## Hf3PdSn (Cmcm)
ML-r²SCAN results
imaginary part of the interband dielectric function at 5 eV: 10.1

## Mg3Pd4Ag (I4/mmm, no. 139)
ML-r²SCAN results
imaginary part of the interband dielectric function at 5 eV: 4.32

## Ba12Ag6Al (Im-3, no. 204)
ML-r²SCAN results
imaginary part of the interband dielectric function at 5 eV: 2.60

## Ag2AuIn8 (C2/m)
ML-r²SCAN results
imaginary part of the interband dielectric function at 5 eV: 2.00

## Sr2Ag5Ga4 (Fmmm, no. 69)
ML-r²SCAN results
imaginary part of the interband dielectric function at 5 eV: 4.22

## La2Au3Sn (Imm2, no. 44)
ML-r²SCAN results
imaginary part of the interband dielectric function at 5 eV: 8.00

## Pt5Ge (C2/m)
ML-r²SCAN results
imaginary part of the interband dielectric function at 5 eV: 7.35

## Mg6CuGa2 (C2/m)
ML-r²SCAN results
imaginary part of the interband dielectric function at 5 eV: 1.53

## Y6Sc5Au (Cmmm, no. 65)
ML-r²SCAN results
imaginary part of the interband dielectric function at 5 eV: 4.58

## BaNiSe (P2_1/c, no. 14)
ML-r²SCAN results
imaginary part of the interband dielectric function at 5 eV: 5.26

## Y4AlZn3Cu6Bi2 (I4/mmm)
ML-r²SCAN results
imaginary part of the interband dielectric function at 5 eV: 7.91

## BaCaInGa (F-43m)
ML-r²SCAN results
imaginary part of the interband dielectric function at 5 eV: 4.23